Q: What does ML-r²SCAN give for a largely disordered Y$_{3}$Tl gate on amorphous HfSiO$_{4}$ (remark: a learned potential made the glass; this method failed a lab check)?
A: The effective work function is 3.6 eV.

Task: estimate the ML-r²SCAN result for Bi25VO40 (C2).
Answer: predicted band gap 2.6 eV

Q: What does ML-r2SCAN+rVV10 give for Cs$_{8}$Sn$_{7}$HgF$_{24}$(0 1 0) surface (P$\bar{1}$)?
A: The surface energy is 0.2 J/m2.

Task: estimate the ML-HSE result for NiCrV4O12 (P1).
Answer: electronic permittivity 4.7

Task: estimate the ML-PBE0 result for a substitutional Mg impurity at the In site (MgIn) in In$_{2}$O$_{3}$ (Ia$\bar{3}$) (remark: further charges may be stable).
Answer: transition level above valence band (0/-1) 1.2 eV

Q: What does ML-r²SCAN give for La$_{2}$AgZn(1 1 4) surface (P4/mmm)?
A: The surface energy is 0.9 J/m2.

Task: estimate the ML-r2SCAN and HSE06 result for AgRu(SeO$_{4}$)$_{2}$ (P2$_{1}$/c).
Answer: electronic permittivity 3.9

Task: estimate the ML-DD-r2SCANH with spin-orbit coupling result for CH$_{10}$Cl$_{3}$MnNO$_{2}$ (P2$_{1}$/c).
Answer: predicted band gap 7.8 eV